A fitted model's guesses for materials that may not exist (not simulated directly).

Calculations on BaHgSe2 (Pc) with ML-r²SCAN+rVV10, without spin-orbit coupling, over all directions yield a conduction-band effective mass of 0.37 m0. With ML-r²SCAN with HSE06 band edges, we obtain for a Mg_Dy center in DyPS4 (I41/acd) (remark: further charges may be stable; 4f levels left out) a charge-state transition level (0/−1) referenced to the VBM of 0.86 eV. With ML-r²SCAN, we obtain for Ta2Si in contact with InAlP2(001) an interfacial energy of 0.96 J/m². Calculations on the (301) surface of Ca2La3Lu2Sc3C10 (I4/mmm) with ML-RPBE yield a RPBE adsorption energy of H of -0.93 eV. Calculations on amorphous As18Ge19Se63 with ML-r²SCAN (remark: a learned potential made the glass) yield an ε_s of 9.0. Calculations on I4/mcm Co2B(101) on P63/mmc InSe(0001), fit 2 with ML-r²SCAN+rVV10 (remark: this method failed a lab check) yield a work of separation W_sep of 0.98 J/m². With ML-r²SCAN, we obtain for half-Heusler NbCoGe a static dielectric constant ε_0 of 32.0. Calculations on 4H-SiC with an a-Ta0.8Sc0.2O2.3 overlayer with ML-r²SCAN with hybrid band edges (remark: a learned potential made the glass; this method failed a lab check) yield a conduction band offset of the insulator with respect to the semiconductor of 0.39 eV. Calculations on Hf7Rh2B11 (Immm) with ML-r²SCAN yield an estimated energy band gap of 0.00 eV. Calculations on PtCr3O10 (P21) with ML-r²SCAN+U yield an estimated energy band gap of 1.01 eV. Calculations on RuSi (P213) with ML-HSE06 yield an estimated energy band gap of 0.71 eV. Calculations on RbK2UBr6 (R3) with ML-r²SCAN+U+rVV10 yield an estimated energy band gap of 2.65 eV.